Estimates for ideal, clean interfaces

Task: estimate the ML-estimated r2SCAN+rVV10 result for the tetragonal Hf3Ge2(110)/tetragonal Ta2Ni(211) interface.
Answer: ideal work of separation (W_sep) 4.53 J/m²

Q: What does ML-estimated r2SCAN+rVV10 give for I4/m Ti5Se4(100) on I-42d ZnSnP2(110) (remark: this method failed a lab check: work of separation)?
A: The ideal work of separation (W_sep) is 0.69 J/m².

Q: What does ML-estimated r2SCAN+rVV10 give for the orthorhombic SrZrO3(010)/matlockite-type PbBrF(001) interface?
A: The ideal work of separation (W_sep) is 0.53 J/m².

Task: estimate the ML-estimated r2SCAN+rVV10 result for P63/mmc Ti(0001) on Im-3m Ta(111).
Answer: ideal work of separation (W_sep) 4.77 J/m²

Q: What does ML-estimated r2SCAN+rVV10 give for the tetragonal HfO2(100)/γ-Sr2GeSe4(100) interface?
A: The ideal work of separation (W_sep) is 0.92 J/m².

Q: What does ML-estimated r2SCAN+rVV10 give for Fm-3m BaS(100) on Fm-3m Rb2S(110)?
A: The ideal work of separation (W_sep) is 0.38 J/m².

Q: What does ML-estimated r2SCAN+rVV10 give for the α-Mg3Sb2(0001)/β-ZrMo2O8(20-1) interface?
A: The ideal work of separation (W_sep) is 1.23 J/m².

Q: What does ML-estimated r2SCAN+rVV10 give for the B2 PrMg(100)/tetragonal Zr3Te(100) interface?
A: The ideal work of separation (W_sep) is 2.13 J/m².

Task: estimate the ML-estimated r2SCAN+rVV10 result for the tetragonal Pd4S(110)/orthorhombic P(010) interface (remark: this method failed a lab check: work of separation).
Answer: ideal work of separation (W_sep) 2.36 J/m²

Task: estimate the ML-estimated r2SCAN+rVV10 result for P42/mnm CrO2(100) on P-31m BaSb2O6(11-20) (remark: this method failed a lab check: work of separation).
Answer: ideal work of separation (W_sep) 1.26 J/m²

Q: What does ML-estimated r2SCAN+rVV10 give for the zinc-blende BeTe(110)/ilmenite-type CaSnO3(10-14) interface?
A: The ideal work of separation (W_sep) is 1.31 J/m².

Task: estimate the ML-estimated r2SCAN+rVV10 result for the cubic TaIr3(100)/monoclinic CoGe(001) interface.
Answer: ideal work of separation (W_sep) 4.85 J/m²

Task: estimate the ML-estimated r2SCAN+rVV10 result for Mg(0001)/Ta2O5(110) (B-type pentoxide type) (remark: this method failed a lab check: a work of adhesion's change between two substrates).
Answer: separation work 1.19 J/m²

Task: estimate the ML-estimated r2SCAN+rVV10 result for the half-Heusler TmNiSb(110)/cubic Si(110) interface.
Answer: ideal work of separation (W_sep) 2.27 J/m²

Q: What does ML-estimated r2SCAN+rVV10 give for the monoclinic Ni3Sn4(20-1)/rhombohedral RbHoS2(11-20) interface (remark: this method failed a lab check: work of separation)?
A: The ideal work of separation (W_sep) is 0.93 J/m².

Task: estimate the ML-estimated r2SCAN+rVV10 result for the rhombohedral PdCoO2(01-12)/trigonal Ti6O(0001) interface.
Answer: ideal work of separation (W_sep) 5.11 J/m²

Q: What does ML-estimated r2SCAN+rVV10 give for Fm-3m Cu(111) on R-3m GaGeTe(0001) (remark: this method failed a lab check: work of separation)?
A: The ideal work of separation (W_sep) is 0.68 J/m².

Q: What does ML-estimated r2SCAN+rVV10 give for the hexagonal Cr2AlC(0001)/tetragonal MoSi2(110) interface?
A: The ideal work of separation (W_sep) is 5.02 J/m².

Q: What does ML-estimated r2SCAN+rVV10 give for Sr(001)/LaInO3(100) (orthorhombic perovskite type) (remark: this method failed a lab check: a work of adhesion's change between two substrates)?
A: The separation work is 1.84 J/m².

Task: estimate the ML-estimated r2SCAN+rVV10 result for I41/amd LuPO4(100) on I41/amd YPO4(100).
Answer: ideal work of separation (W_sep) 1.96 J/m²

Task: estimate the ML-estimated r2SCAN+rVV10 result for the pyrochlore Bi2Ir2O7(100)/CsCl-type HoHg(100) interface.
Answer: ideal work of separation (W_sep) 4.89 J/m²

Task: estimate the ML-estimated r2SCAN+rVV10 result for the cubic SrHg(110)/cubic K2O(111) interface (remark: this method failed a lab check: work of separation).
Answer: ideal work of separation (W_sep) 0.56 J/m²

Q: What does ML-estimated r2SCAN+rVV10 give for the bcc W(100)/orthorhombic FeAl3Si2(100) interface?
A: The ideal work of separation (W_sep) is 4.72 J/m².

Q: What does ML-estimated r2SCAN+rVV10 give for P-421c Pd4Se(100) on Pnma CaTiO3(001) (remark: this method failed a lab check: work of separation)?
A: The ideal work of separation (W_sep) is 1.24 J/m².